Estimates, from a fitted model

# ML-estimated band gap [electronvolts]; ML-estimated formation enthalpy [eV/atom]
SnZn7As4Br6: 2.09 -0.71
MgSF: 3.37 -2.40
KSnP (P63mc, hexagonal): 1.06 -0.45
Pr3WS6Br3: 2.03 -1.79
Eu7Ta2S3O12: 2.02 -3.16
Sb0.96Ta0.04O2: 3.11 -1.62
CeTm0.97In0.03S3 (Pnma, orthorhombic): 1.32 -2.36
Mn3Fe4Ti6O24 (P-1): 1.61 -2.51
Ca2Na0.85Cs0.15Tl3S5: 2.11 -1.19
Ge0.85Ti0.15O: 1.97 -1.65
TaCu2.91Ag0.09S4: 2.79 -0.70
Zn0.14Mn0.86Ga2Se4: 2.53 -0.79
Lu2MnCuO6: 1.38 -2.71
SePd(BrO3)4: 2.28 -0.21
Si0.2Ru0.8I3 (R-3): 0.85 -0.27
Ga0.08Al0.92N: 5.76 -1.57
I6K2S (P4/mnc): 1.58 -0.64
Cd0.1875Mg0.5625In2.1Ag0.2Te4: 0.94 -0.50
Zn0.06Cd0.94F2: 6.80 -2.44
Rb2NaBiCl6: 3.19 -1.73
Sr3MnTc3O10: 1.27 -2.42
In0.995Te0.01Se0.985B0.01: 1.27 -0.58
Cu3Bi2(SF4)2 (C2/m, monoclinic): 1.89 -1.66
AlLiO4Zn2: 4.79 -2.44
BiFeVO5: 1.64 -1.89
YFe1.62Sb0.38BrO4: 1.79 -2.25
Ga2HgTe0.8Se3.2: 1.69 -0.56
Al3BiSF10: 4.60 -3.19
Cs0.96Na0.04LaS2: 3.73 -2.14
Cd4SiS3.6Se2.4Co0.005: 2.42 -0.75
Co2O3: 1.51 -1.27
In0.12Ga0.88Se: 1.96 -0.79